Properties predicted by machine learning (not first-principles results)

ML-r²SCAN+rVV10 predicts that the body-centered cubic Mo(100)/orthorhombic FeSe2(001) interface (remark: this method failed a lab check) has a separation work of 3.18 J/m2.

ML-r²SCAN+rVV10 gives the orthorhombic Mg2SiO4(100)/cubic NbC(100) interface (remark: this method failed a lab check) a separation work of 1.17 J/m2.

ML-r²SCAN+rVV10 gives the tetragonal AcOBr(001)/β-TeO3(10-11) interface (remark: this method failed a lab check) a separation work of 0.95 J/m2.

ML-r²SCAN+rVV10 predicts that the ferroelectric orthorhombic HfO2(100)/trigonal La2O3(01-11) interface (remark: this method failed a lab check) has a separation work of 1.85 J/m2.

ML-r²SCAN+rVV10 predicts that the trigonal SrZn2As2(0001)/cuprite Cu2O(111) interface (remark: this method failed a lab check) has a separation work of 1.29 J/m2.

ML-r²SCAN+rVV10 gives Fm-3m Pt(111) on Pnma CuSbS2(001) (remark: this method failed a lab check) a separation work of 1.72 J/m2.

ML-r²SCAN+rVV10 predicts that the tetragonal FePt(001)/orthorhombic perovskite BaTiO3(010) interface (remark: this method failed a lab check) has a separation work of 1.79 J/m2.

ML-r²SCAN+rVV10 predicts that Im-3m W(100) on P6/mmm TiB2(0001), fit 3 (remark: this method failed a lab check) has a separation work of 6.73 J/m2.

ML-r²SCAN+rVV10 gives the CrB-type NiB(010)/orthorhombic MgSiN2(100) interface (remark: this method failed a lab check) a separation work of 1.85 J/m2.

ML-r²SCAN+rVV10 gives the cubic CdTe(111)B/monoclinic As2Te3(100) interface (remark: this method failed a lab check) a separation work of 0.28 J/m2.

ML-r²SCAN+rVV10 predicts that the α-BaCu2Se2(001)/high-temperature BaSiO3(001) interface (remark: this method failed a lab check) has a separation work of 0.83 J/m2.

ML-r²SCAN+rVV10 gives the hexagonal Ta4AlC3(0001)/rhombohedral InF3(10-14) interface (remark: this method failed a lab check) a separation work of 2.91 J/m2.

ML-r²SCAN+rVV10 gives the rhombohedral Ni3C(11-23)/trigonal Te(10-10) interface (remark: this method failed a lab check) a separation work of 2.37 J/m2.

ML-r²SCAN+rVV10 predicts that P63/mmc NiSb(0001) on F-43m GaN(111)A (remark: this method failed a lab check) has a separation work of 3.45 J/m2.

ML-r²SCAN+rVV10 predicts that Ia-3 Ho2O3(110) on F-43m TiNiSn(110) (remark: this method failed a lab check) has a separation work of 1.73 J/m2.

ML-r²SCAN+rVV10 gives the tetragonal MgAs4(100)/t-HfO2(101) interface (remark: this method failed a lab check) a separation work of 0.61 J/m2.

ML-r²SCAN+rVV10 gives Cmcm HfGe2(010) on I41/amd CaCrO4(101) (remark: this method failed a lab check) a separation work of 1.90 J/m2.

ML-r²SCAN+rVV10 gives the hexagonal Ti(0001)/tetragonal MgH2(100) interface (remark: this method failed a lab check) a separation work of 2.54 J/m2.

ML-r²SCAN+rVV10 predicts that the B32 LiGa(111)/orthorhombic Ca2SnO4(101) interface (remark: this method failed a lab check) has a separation work of 1.36 J/m2.

ML-r²SCAN+rVV10 gives I41/amd YSi2(001) on R-3m CaCN2(01-12) (remark: this method failed a lab check) a separation work of 0.57 J/m2.

ML-r²SCAN+rVV10 gives the tetragonal SnO2(101)/CrSi2-type NbGe2(0001) interface (remark: this method failed a lab check) a separation work of 2.49 J/m2.

ML-r²SCAN+rVV10 gives P63/mmc Ti3Al(0001) on R3m MoS2(0001) (remark: this method failed a lab check) a separation work of 1.95 J/m2.

ML-r²SCAN+rVV10 gives P-3m1 PtSe2(0001) on P6/mmm LaZn5(0001) (remark: this method failed a lab check) a separation work of 1.35 J/m2.

ML-r²SCAN+rVV10 gives P63/mmc MnSb(10-11) on Pnma Ir2Si(010) (remark: this method failed a lab check) a separation work of 3.05 J/m2.

ML-r²SCAN+rVV10 gives the hexagonal Sc2O2S(0001)/rhombohedral Sb2Te2Se(0001) interface (remark: this method failed a lab check) a separation work of 0.29 J/m2.

ML-r²SCAN+rVV10 predicts that the tetragonal PrOBr(001)/monoclinic In2Ge2O7(010) interface (remark: this method failed a lab check) has a separation work of 0.46 J/m2.

ML-r²SCAN+rVV10 gives the hexagonal Ti3Se4(11-20)/orthorhombic SiSe2(110) interface, lattice match 4 (remark: this method failed a lab check) a separation work of 0.18 J/m2.

ML-r²SCAN+rVV10 gives P63/mmc Tl(10-10) on Fm-3m Li2Te(111), fit 2 (remark: this method failed a lab check) a separation work of 0.37 J/m2.

ML-r²SCAN+rVV10 gives the cubic Fe(111)/cubic CaS(100) interface (remark: this method failed a lab check) a separation work of 1.24 J/m2.

ML-r²SCAN+rVV10 gives the hexagonal NdGa2(0001)/B3 AlSb(110) interface (remark: this method failed a lab check) a separation work of 1.92 J/m2.

ML-r²SCAN+rVV10 predicts that the orthorhombic WTe2(001)/orthorhombic GeSe(001) interface (remark: this method failed a lab check) has a separation work of 0.29 J/m2.

ML-r²SCAN+rVV10 gives the hexagonal WN(10-12)/hexagonal SrAgP(10-10) interface (remark: this method failed a lab check) a separation work of 2.19 J/m2.